a-Nb0.7Ti0.3O2.35/GaN insulator-semiconductor interface | ML-r2SCAN with hybrid band edges (remark: a learned potential made the glass; this method failed a lab check) | conduction-edge offset (barrier for electrons) 0.75 eV
amorphous Al0.5Si0.5N1.17 on Ge7Sn | ML-r2SCAN with hybrid band edges (remark: a learned potential made the glass; this method failed a lab check) | conduction-edge offset (barrier for electrons) 2.53 eV
amorphous In0.9Nd0.1O0.91N0.39 on GaN | ML-r2SCAN with hybrid band edges (remark: a learned potential made the glass; this method failed a lab check; 4f levels left out) | conduction-edge offset (barrier for electrons) -1.41 eV
a-Ta0.7Ti0.3O2.35/Si insulator-semiconductor interface | ML-r2SCAN with hybrid band edges (remark: a learned potential made the glass; this method failed a lab check) | conduction-edge offset (barrier for electrons) 0.45 eV
a-Zn0.8Sm0.2O1.6/monolayer WSe2 insulator-semiconductor interface | ML-r2SCAN with hybrid band edges (remark: a learned potential made the glass; this method failed a lab check; 4f levels left out) | conduction-edge offset (barrier for electrons) 0.35 eV
a-Ga0.6Hf0.4O1.24N0.31/4H-SiC insulator-semiconductor interface | ML-r2SCAN with hybrid band edges (remark: a learned potential made the glass; this method failed a lab check) | conduction-edge offset (barrier for electrons) -0.21 eV
a-Sn0.9Dy0.1O1.95/4H-SiC insulator-semiconductor interface | ML-r2SCAN with hybrid band edges (remark: a learned potential made the glass; this method failed a lab check; 4f levels left out) | conduction-edge offset (barrier for electrons) -1.85 eV
amorphous Ba0.5Zn0.5O1.29Hf0.14 on 4H-SiC | ML-r2SCAN with hybrid band edges (remark: a learned potential made the glass; this method failed a lab check) | conduction-edge offset (barrier for electrons) -0.48 eV
a-Nb0.9Ti0.1Se2.45/GaAs insulator-semiconductor interface | ML-r2SCAN with hybrid band edges (remark: a learned potential made the glass; this method failed a lab check) | conduction-edge offset (barrier for electrons) 0.93 eV
amorphous SrTiO3 on GaN | ML-r2SCAN with hybrid band edges (remark: a learned potential made the glass; this method failed a lab check) | conduction-edge offset (barrier for electrons) 1.69 eV
a-Si0.6Ho0.4O1.8/monolayer MoTe2 insulator-semiconductor interface | ML-r2SCAN with hybrid band edges (remark: a learned potential made the glass; this method failed a lab check; 4f levels left out) | conduction-edge offset (barrier for electrons) 2.19 eV
amorphous HfTiO4 on InP | ML-r2SCAN with hybrid band edges (remark: a learned potential made the glass; this method failed a lab check) | conduction-edge offset (barrier for electrons) 1.69 eV